RbMgAlSb2 (C2/m) / ML-r2SCAN and r2SCAN+rVV10 / optical dielectric constant 7.59
NASICON NaSn2(PO4)3 (R-3c) / ML-r²SCAN / estimated VBM–CBM gap 4.14 eV
CdInSbSe (R3m), (11-20) surface, from the bulk band edges / ML-HSE / ionization potential (IP) 5.02 eV
HfS2 monolayer/Cu(110) interface / ML-r2SCAN+rVV10 with HSE06 band edges (remark: this method failed a lab check) / E_c − E_F at the interface 0.27 eV
layered LiNbO2(0001) contacted by tetragonal MoO2(101) / ML-r2SCAN+rVV10 with HSE06 band edges (remark: this method failed a lab check) / E_c − E_F at the interface 2.06 eV
Cr(110) on La2O3(0001) (A-type sesquioxide structure) / ML-r2SCAN+rVV10 with HSE06 band edges / E_c − E_F at the interface 1.09 eV
amorphous Ag89Sn6Zn5 oxide / ML-r2SCAN+rVV10 (remark: a learned potential made the glass) / energy of formation from the elements -0.56 eV/atom
Y8Ti3Cr3Si14 (C2) / ML-r²SCAN / bulk modulus K 103 GPa